# Surrogate-model predictions for possibly hypothetical materials

1. Si (001) contacted by WRh3, with interfacial Be: ML-r2SCAN meta-GGA interfacial energy -0.60 J m⁻²
2. Pt3Zn on H-terminated diamond(111): ML-r2SCAN with HSE06 band edges (remark: this method failed a lab check) electron barrier height 4.77 eV
3. GdB2 on ZnO(000-1): ML-r2SCAN with HSE06 band edges (remark: this method failed a lab check; 4f levels left out) electron barrier height -0.13 eV
4. glassy Si0.45Y0.33Ti0.12Al0.1OxNy (N/(N+O) = 0.23): ML-r2SCAN meta-GGA (remark: a learned potential made the glass) formation energy E_f -2.81 eV per atom
5. amorphous Ge34Si57Se9: ML-r2SCAN+D3 (remark: a learned potential made the glass) formation energy E_f -0.25 eV per atom
6. Sc6Zr2Se7 (Cm): ML-r2SCAN meta-GGA shear modulus 49 GPa
7. monolayer WSi2N4 on CoSi2(111): ML-r2SCAN+rVV10 unrelaxed work of separation W_sep 0.34 J m⁻²
8. K2LiAuCl6 (I4/mmm): ML-r2SCAN and r2SCAN+rVV10 static dielectric constant 8.5
9. Si (001) contacted by Ta2C, with interfacial Pt: ML-r2SCAN with HSE06 band edges (remark: this method failed a lab check) electron barrier height 0.48 eV
10. Fe2HfO4 (Pbam), (101) surface plane, from the bulk band edges: ML-r2SCAN+U valence band maximum below the vacuum level 4.58 eV
11. Ti2V2O7 (P-1): ML-r2SCAN+U shear modulus 78 GPa
12. La6ThCo2Sb2C4 (Cmcm): ML-DFT (PBEsol) predicted bandgap 0.00 eV